Read every value below as a machine-learned estimate of what the stated method would give, not as a calculation or measurement. Some random noise has been added.

In ML-estimated HSE06, the pairing energy for neutral defects (positive if bound) associated with the zinc–zirconium complex (Zn(Si)–Zrᵢ) in zinc-blende Si₀.₅Ge₀.₅ (long-range-ordered alloy) is about 2.29 eV.
We report the ML-estimated HSE06 binding energy (neutral defects, positive if bound) for a nearest-neighbor Si_As–Pt_i pair in GaAs (gallium(III) arsenide) as 1.2 eV.
At the ML-estimated HSE06 level, the binding energy (positive if they attract) (between neutral defects) for the V_La-Ti_Al complex in rhombohedral LaAlO3 is 3.58 eV.
Q: What is the ML-estimated r²SCAN work of separation after relaxation for W(110) in contact with WO2(111) (tugarinovite structure) across an interface containing manganese at a dose of 7.3e14 cm^-2 (remark: not checked against measurements)? A: about 2.2 J/m2.
Next is the Ta_i defect at the plane of contact between BaGe6 (relaxed from COD 4341768) and Si(110) (remark: an idealized interface), where ML-estimated r²SCAN puts the segregation energy (energy change on moving the dopant from inside the semiconductor to its most stable interface site) at -1.4 eV.
What does ML-estimated HSE06 give for the interstitial trapping energy of the defect in diamond cubic Si (Fd-3m) made by adding the scandium interstitial to a vacancy with two As on neighbouring lattice sites (remark: all defects neutral)? about 3.13 eV.
As for an interstitial aluminum atom at the interface of Sr (fcc) on Si(110) (remark: an idealized interface), the segregation energy with ML-estimated r²SCAN comes out at -2.3 eV.
Checked the ML-estimated r²SCAN minimum segregation energy (interface minus semiconductor interior, at the most favourable site) for aluminum on the Ge sublattice at the interface of ZrSi2 on Ge(100) (remark: an idealized interface) and got -1.0 eV.
With the ML-estimated HSE06 functional, the pair binding energy (energy released on pairing) for neutral pair from neutral constituents for the Cl–Sn complex (Cl$_\text{i}$–Sn$_\text{Si}$) in Si works out to -0.61 eV.
